monolayer PtS2 on ZrSiS by ML-r²SCAN+rVV10 -> unrelaxed work of separation W_sep 0.28 J/m²
1L-Bi2Se3 on a NiSi2(110) electrode by ML-r²SCAN+rVV10 -> unrelaxed work of separation W_sep 0.42 J/m²
1L-PtTe2 on a Pb(110) electrode by ML-r²SCAN+rVV10 -> unrelaxed work of separation W_sep 0.55 J/m²
monolayer TiS3 on Ni(111) by ML-r²SCAN+rVV10 -> unrelaxed work of separation W_sep 2.31 J/m²
monolayer InSe on PdTe2 by ML-r²SCAN+rVV10 -> unrelaxed work of separation W_sep 0.28 J/m²
1L-α-In2Se3 (tetrahedral In down) on a 1T-TaS2 electrode by ML-r²SCAN+rVV10 -> unrelaxed work of separation W_sep 0.25 J/m²
monolayer phosphorene on 1T-TaSe2 by ML-r²SCAN+rVV10 -> unrelaxed work of separation W_sep 0.30 J/m²
monolayer WSi2N4 on TaN(110) by ML-r²SCAN+rVV10 -> unrelaxed work of separation W_sep 1.11 J/m²
monolayer MoSi2N4 on Mo(111) by ML-r²SCAN+rVV10 -> unrelaxed work of separation W_sep 0.54 J/m²
monolayer WSSe (Se side down) on Tl(10-10) by ML-r²SCAN+rVV10 -> unrelaxed work of separation W_sep 0.37 J/m²
1L-Bi2Se3 on a Co(0001) electrode by ML-r²SCAN+rVV10 -> unrelaxed work of separation W_sep 1.94 J/m²
1L-GaS on a ZrC(100) electrode by ML-r²SCAN+rVV10 -> unrelaxed work of separation W_sep 0.50 J/m²
1L-GeS on a Ru(0001) electrode by ML-r²SCAN+rVV10 -> unrelaxed work of separation W_sep 2.50 J/m²
1L-PtS2 on an Os(10-10) electrode by ML-r²SCAN+rVV10 -> unrelaxed work of separation W_sep 2.99 J/m²
1L-SnSe2 on a Pd(100) electrode by ML-r²SCAN+rVV10 -> unrelaxed work of separation W_sep 2.59 J/m²
monolayer GeSe on Ir(111) by ML-r²SCAN+rVV10 -> unrelaxed work of separation W_sep 2.07 J/m²